Approximate values from a learned model for materials that may not exist

NaIn2Al2As3Se2 [I-4m2] by ML-DFT-r2SCAN -> electronic permittivity by r2SCAN 7.46
WVYLiO6 [P4_2/n] by ML-r2SCAN+U+rVV10 -> shear modulus 72 GPa
Hf2ScHgN2 [P-3m1] by ML-DFT-r2SCAN -> estimated band gap 0.00 eV
CsGaCl3 [P-1] by ML-DFT-r2SCAN -> hole mass 4.6 m_e
Mn2Ni2Si2C [Pca2_1] by ML-DFT-r2SCAN -> plasma frequency 1.95 eV
HgP2 [Pna2_1], substitutional Ge on the P site, under the most favorable growth conditions for the defect by ML-r2SCAN with HSE06 band edges (remark: further charges may be stable) -> formation energy with Fermi level in mid gap 0.47 eV
C9H9NO3S [P-1] by ML-r2SCAN+rVV10 -> electron effective mass 6.1 m_e
Bi21Ni5Cu7Ti36P [P6_3/mcm] by ML-DFT-r2SCAN -> resistivity at 300 K 152 μΩ cm
Pb4CdMg3O12 [P-1] by ML-r2SCAN+U -> hole mass 4.1 m_e
melt-quenched amorphous Ta4Ge29Se67 by ML-r2SCAN+rVV10 (remark: a learned potential made the glass) -> formation energy -0.23 eV/atom
interface of In0.5Ga0.5P with Zn0.5625Cd0.4375Te (substrate: GaAs(001)) by ML-HSE06+SOC (remark: this method failed a lab check) -> electron barrier from the first layer into the second 0.15 eV
amorphous Ge17Sb11Te72 by ML-r2SCAN+D3 (remark: a learned potential made the glass) -> formation energy 0.05 eV/atom